## Ba2ZrGeO6 (Fm-3m), neutral zirconium vacancy, zirconium-rich environment
ML-r2SCAN results
formation energy E_f: 15.80 eV

## Ag2GeTeS2(100) surface (Cmc21)
ML-r2SCAN+rVV10 results
valence band maximum below the vacuum level: 5.52 eV

## InZn4(01-18) surface (R-3m)
ML-r2SCAN results
surface formation energy: 0.56 J/m²

## β-Al0.5Ga1.5O3/β-Al0.5In0.5GaO3 on β-Al0.25In0.25Ga1.5O3(010)
an ML model of a dielectric-dependent hybrid with spin–orbit coupling results
remark: this method failed a lab check
conduction band offset ΔEc (positive if lower in β-Al0.5Ga1.5O3): -0.52 eV

## Mg8Zn7GeSi16P32 (I-4)
ML-HSEsol results
formation energy per atom: -0.37 eV atom⁻¹

## MgBe8BC3N3 (P2), magnesium-site gadolinium
ML-HSE06 results
remark: further charges may be stable; 4f levels left out
(+1/0) thermodynamic transition level above the valence band edge: 2.22 eV

## Cs5AsSe4Cl2 (I-4m2)
ML-r2SCAN results
ε∞ (r2SCAN): 3.23

## Li4MgCo3O8 (C2/m)
ML-r2SCAN+U results
bulk elastic modulus: 139 GPa

## a-Ca0.6Hf0.4O1.4 on Si
ML-r2SCAN with hybrid band edges results
remark: a learned potential made the glass; this method failed a lab check
conduction band offset ΔEc (positive if lower in Si): 1.52 eV

## Y2MnRu5B2(100) surface (P4/mbm)
ML-r2SCAN results
surface formation energy: 2.24 J/m²

## Pt2Be3Cl12 (Amm2)
ML-rev-vdW-DF2 results
formation energy per atom: -1.03 eV atom⁻¹

## LaRh2 contact on 4H-SiC(000-1)
ML-r2SCAN with HSE06 band edges results
remark: this method failed a lab check
n-type Schottky barrier height: 1.27 eV

## Pd (Fm-3m), dilute Ru impurity
ML-r2SCAN results
heat of solution ΔH_sol from the pure element: 0.49 eV

## Sc7In4N15 (P4/nmm)
ML-r2SCAN results
modulus of rigidity: 62 GPa

## RhSn2(210) surface (Cmce)
ML-r2SCAN results
surface formation energy: 0.98 J/m²

## CaHfSi2O7 (C2)
ML-r2SCAN results
formation energy per atom: -3.37 eV atom⁻¹

## Zn0.8125Cd0.1875S0.25Se0.75/GaAs0.9375P0.0625 on GaAs(001)
ML-HSE06 with spin–orbit coupling results
remark: this method failed a lab check
conduction band offset ΔEc (positive if lower in Zn0.8125Cd0.1875S0.25Se0.75): 0.08 eV

## TiVRuAl (F-43m)
ML-PBEsol results
formation energy per atom: -0.43 eV atom⁻¹

## TiSi8N12 (Pm)
ML-r2SCAN results
lattice contribution to the thermal conductivity at 300 K (directional average, single isotope per element, r2SCAN + BTE): 70 W/m-K

## GaGeMoO6 (P42nm)
ML-r2SCAN+U results
hole effective mass mh*: 4.7 m0

## Ba2WTe4 (I-42m), temperature: 300
ML-r2SCAN+rVV10 results
lattice contribution to the thermal conductivity at 300 K (directional average, single isotope per element, r2SCAN + BTE): 0.46 W/m-K

## BeB2C4(111) surface (Cm)
ML-r2SCAN results
surface formation energy: 1.76 J/m²

## Ca4As2O(001) [I4/mmm]/MgIn2S4(100) [Fd-3m] junction
ML-r2SCAN+rVV10 results
remark: this method failed a lab check
work of separation W_sep: 0.88 J/m²

## Na2RhH2 (I4/mmm), rhodium vacancy (V_Rh) diffusion, path: the easiest
ML-r2SCAN on a learned potential's paths results
migration barrier: 1.85 eV

## Cu2SrO3 (Pmmn), neutral O vacancy, O-rich
ML-r2SCAN results
formation energy E_f: 2.51 eV

## In4As5 (I4/m)
ML-r2SCAN, quasi-harmonic to first order results
r2SCAN-calculated average linear thermal expansivity at T = 300 K: 13.1 ppm/°C

## Cs3SbSeS3 (R3c), at 300 K
ML-r2SCAN+rVV10 results
isotopically pure lattice thermal conductivity: 0.306 W/m-K

## bilayer PdPS3
ML-r2SCAN+rVV10 results
remark: this method failed a lab check
ideal work of separation: 0.276 J/m²

## amorphous SiO2/HfO2 stack with an oxide layer whose cations are 75% yttrium and 25% aluminum
ML-r2SCAN results
remark: a learned potential made the glass; this method failed a lab check; the HfO2 is largely crystalline
ΔVth: -0.288 V

## Mg2TePtAu2 (P63/m), (21-30) surface
ML-r2SCAN+rVV10 results
surface formation energy: 0.83 J/m²

## CsBaCaH3S (P-1)
ML-r2SCAN results
hole effective mass mh*: 2.38 m0

## Rb2Zn(SiO3)2 (R-3m)
ML-r2SCAN results
modulus of rigidity: 46.1 GPa